Estimated by a model fitted to DFT

P63/mmc Er(10-10) on Pm-3m VTc(111); ML-r²SCAN+rVV10; work of separation W_sep 3.8 J/m^2
tetragonal CuAl2 (101)/bct In (110) junction; ML-r²SCAN+rVV10; work of separation W_sep 1.5 J/m^2
α-Tl (0001)/monoclinic ZnSiO3 (100) junction; ML-r²SCAN+rVV10 (remark: this method failed a lab check: work of separation); work of separation W_sep 0.9 J/m^2
hexagonal YCu5 (11-21)/tetragonal FeNi (100) junction; ML-r²SCAN+rVV10; work of separation W_sep 3.7 J/m^2
Cmcm CaAg(010) on Fm-3m Li2S(110); ML-r²SCAN+rVV10 (remark: this method failed a lab check: work of separation); work of separation W_sep 0.8 J/m^2
cubic TiN (100)/NaCl-type ThP (100) junction; ML-r²SCAN+rVV10; work of separation W_sep 1.2 J/m^2
hexagonal Ti2InN (0001)/PbFCl-type LaSF (001) junction; ML-r²SCAN+rVV10 (remark: this method failed a lab check: work of separation); work of separation W_sep 2.3 J/m^2
cubic TaN (100)/tetragonal Ba2SnO4 (001) junction; ML-r²SCAN+rVV10 (remark: this method failed a lab check: work of separation); work of separation W_sep 0.8 J/m^2
P6/mmm NbAu2(11-20) on Pm-3m SrMnO3(100); ML-r²SCAN+rVV10 (remark: this method failed a lab check: work of separation); work of separation W_sep 3.1 J/m^2
orthorhombic NbB (111)/cubic C (111) junction; ML-r²SCAN+rVV10 (remark: this method failed a lab check: work of separation); work of separation W_sep 5.7 J/m^2
I4/mcm Zr2Si(001) on Pm-3m LuPd(110); ML-r²SCAN+rVV10; work of separation W_sep 2.8 J/m^2
P-6m2 ZrTe(10-10) on P63/mmc Co(0001); ML-r²SCAN+rVV10; work of separation W_sep 1.4 J/m^2
body-centered cubic Mo (100)/β-TeO3 (01-12) junction; ML-r²SCAN+rVV10 (remark: this method failed a lab check: work of separation); work of separation W_sep 6.1 J/m^2
cubic ZrC (100)/rhombohedral AlF3 (01-12) junction; ML-r²SCAN+rVV10 (remark: this method failed a lab check: work of separation); work of separation W_sep 0.4 J/m^2
tetragonal NbRu (110)/orthorhombic Fe3C (110) junction; ML-r²SCAN+rVV10; work of separation W_sep 4.4 J/m^2
tetragonal NiF2 (100)/zinc-blende BN (110) junction; ML-r²SCAN+rVV10; work of separation W_sep 1 J/m^2